ML estimates for known or invented materials

With ML-r2SCAN+rVV10, we obtain for Rh(001) on TiSi2(111) (C49 structure) (remark: this method failed a lab check) an interface separation energy of 5.0 J m-2.
With ML-r2SCAN+rVV10, we obtain for a film of W(110) on SnO2(110) (rutile structure) (remark: this method failed a lab check) an interface separation energy of 2.6 J m-2.
Calculations on a film of Na(110) on Ta2O5(100) (B-type pentoxide structure) with ML-r2SCAN+rVV10 (remark: this method failed a lab check) yield an interface separation energy of 0.9 J m-2.
With ML-r2SCAN+rVV10, we obtain for a film of Ir(111) on NiSi(111) (MnP structure) (remark: this method failed a lab check) an interface separation energy of 4.2 J m-2.
Calculations on Nb(110) on NbC(001) (rock salt structure) with ML-r2SCAN+rVV10 (remark: this method failed a lab check) yield an interface separation energy of 3.7 J m-2.
With ML-r2SCAN+rVV10, we obtain for a film of Cu(001) on B-terminated ZrB2(0001) (aluminium diboride structure) (remark: this method failed a lab check) an interface separation energy of 4.3 J m-2.
With ML-r2SCAN+rVV10, we obtain for a film of TiN(001) on SiC(10−10) (4H structure) (remark: this method failed a lab check) an interface separation energy of 2.1 J m-2.
With ML-r2SCAN+rVV10, we obtain for a film of TiN(001) on Li-terminated LiAlO2(101) (γ-LiAlO2 structure) (remark: this method failed a lab check) an interface separation energy of 1.1 J m-2.
Calculations on Au(001) on AlN(11−20) (wurtzite structure) with ML-r2SCAN+rVV10 (remark: this method failed a lab check) yield an interface separation energy of 1.5 J m-2.
With ML-r2SCAN+rVV10, we obtain for a film of AgMg(110) on BaF2(111) (fluorite structure) (remark: this method failed a lab check) an interface separation energy of 0.6 J m-2.
With ML-r2SCAN+rVV10, we obtain for a film of Zn(0001) on BeAl2O4(101) (olivine structure) (remark: this method failed a lab check) an interface separation energy of 0.8 J m-2.
Calculations on a film of Zn(0001) on Ti-terminated PbTiO3(100) (tetragonal perovskite structure) with ML-r2SCAN+rVV10 (remark: this method failed a lab check) yield an interface separation energy of 0.7 J m-2.